Predictions of a model fitted to DFT for materials that may not exist:

1. barium yttrium bismuth oxide (BaY2Bi2O) [P4/mmm]: ML-r²SCAN+rVV10 bulk elastic modulus 55 GPa
2. Ag2MgTiS4 [I-4], (101) surface: ML-r²SCAN surface energy γ 0.49 J/m²
3. Mg2GeS4 [Pnma], Ni atom occupying a Mg lattice site: ML-HSE (remark: further charges may be stable) (+/0) defect level above the top of the valence band 0.32 eV
4. Zr3Tl on an Al2O3 substrate: ML-r²SCAN (remark: a learned potential made the glass; this method failed a lab check) Φm,eff 3.77 eV
5. ZnCeAsN [R-3m], Ce vacancy migration, ion charge: 3, path: the easiest: ML-r²SCAN on a learned potential's paths barrier height for migration 2.53 eV
6. Ta(110) on top of ZnF2(110): ML-r²SCAN+rVV10 with HSE06 band edges φBn 1.39 eV
7. strontium aluminum phosphide (Sr3Al2P4) [C2/c], (10-1) surface plane: ML-r²SCAN valence band maximum below the vacuum level 3.92 eV
8. InRuO4 [P21/c]: ML-r²SCAN, quasi-harmonic to first order average linear CTE at room temperature (r2SCAN) 4.4 ppm/°C